Surrogate-model predictions for known or invented materials (not simulated directly)

Calculations on Rh3Fe/a-HfO2 with ML-r2SCAN (remark: a learned potential made the glass) yield an unrelaxed W_ad of 1.76 J m-2.

With ML-r²SCANh, we obtain for CdSnO3 (space group R3c) a total (electronic + ionic) dielectric constant of 14.5.

Calculations on Hf3Sc2Ta3C4 (space group Pc) with ML-r2SCAN yield a ΔE_f of -0.67 eV atom⁻¹.

With ML-r²SCAN+rVV10, we obtain for Bi (0001) on GaPO4 (01−12) (remark: this method failed a lab check) an interfacial work of separation of 0.32 J m-2.